Machine-learning estimates, not calculations

With ML-predicted HSE06, we obtain for C on O's site next to Cu on Hf's site in monoclinic HfO2 (P21/c) a pair binding energy (Fermi level at the host's own trapped hole's level, energy cost of separating the pair) of 2.02 eV.

Calculations on C-vacancy-assisted migration of C-site Al in diamond-cubic C (Fd-3m) (1+ charge state) with ML-r²SCAN yield a migration barrier of 8.7 eV.